Machine-learning estimates, not calculations

When Sc substituting for Hf paired with W at a site normally held by Hf at nearest-neighbour distance in polar orthorhombic HfO2 is calculated with surrogate HSE06, the energy gain upon Sc_Hf(-1) + W_Hf(0) → Sc_Hf–W_Hf(-1) is 0.04 eV. When a single Ni interstitial with the F-on-O substitution as its nearest neighbour in θ-Al2O3 is calculated with estimated HSE06, the binding energy of the complex formed via F_O(+1) + Ni_i(+1) → F_O–Ni_i(+2) is -0.51 eV. We ran surrogate HSE06 on a nearest-neighbor pair of iron on the carbon site and an arsenic atom occupying a silicon site in 4H-SiC and found that its binding energy (positive if they attract) (Fermi level at mid-gap) is 0.82 eV.